film of Mg(0001) [P6_3/mmc] on Pd3Sn(100) [Pm-3m] by ML-r2SCAN+rVV10 (remark: this method failed a lab check) => work of separation 3.30 J/m²
film of PbTiO3(100) [P4mm] on Xe(110) [Fm-3m] by ML-r2SCAN+rVV10 (remark: this method failed a lab check) => work of separation 0.21 J/m²